Crystal & Space group & Method & Result \\
\hline
Sr2YCu2In2 & R-3m, no. 166 & ML-DFT (r2SCAN) & ε″ (interband, 1 eV) 26.2 \\
Ba17GeBr2Cl2O18F4 & P3m1 & ML-r²SCAN shifted to the HSE06 gap & direct-transition absorption onset at α = 1 × 10⁴ cm⁻¹ 4.00 eV \\
AlP2S6 & R3, no. 146 & ML-r²SCAN+rVV10 & single-crystal elastic constant C13 7 GPa \\
La2Au3Ta & Fmmm, no. 69 & ML-DFT (r2SCAN) & ε″ (interband, 0.5 eV) 64 \\
MgAl2Te4S6 & P4/nbm & ML-r²SCAN+SOC & valence-band spin-splitting constant 0.0000 eV Å \\
KNa2I3 & Immm & ML-r²SCAN+rVV10 shifted to the HSE06 gap & estimated absorption onset energy minus bandgap 0.040 eV \\
Mg4ZnO5 & C2/m, no. 12 & ML-r²SCAN shifted to the HSE06 gap & direct-transition absorption onset at α = 10 × 10⁴ cm⁻¹ 6.59 eV \\
BaCuIO6 & P312, no. 149 & ML-DFT (r2SCAN) & cohesive energy Ec 3.88 eV per atom \\
HgSeCl & C2/m, no. 12 & ML-r²SCAN+rVV10 shifted to the HSE06 gap & n∞ 2.45 \\
Ba2Sr2CdHgSb2P2 & Cmc2_1, no. 36 & ML-r²SCAN+rVV10 & estimated smallest direct gap 0.60 eV \\
Ti2TaMn & P4/mmm, no. 123 & ML-DFT (r2SCAN) & 550 nm reflectance 55.6 % \\
Ba3H2Si2O6 & R-3m, no. 166 & ML-r²SCAN+rVV10 & energy separation to the next conduction band 0.11 eV \\
Si14H12N2O6Zn & C2/c, no. 15 & ML-r²SCAN+rVV10 shifted to the HSE06 gap & estimated absorption onset energy minus bandgap 0.148 eV \\
Ti3CSe3 & P2_1/m, no. 11 & ML-DFT (r2SCAN) & largest principal plasma frequency 2.97 eV \\
BaRuF6 & P-1, no. 2 & ML-hybrid DFT (HSE06) & birefringence δ 0.050 \\
Mg2ZrS3 & P-3m1, no. 164 & ML-r²SCAN+rVV10 & DFT+SOC formation energy -1.69 eV per atom \\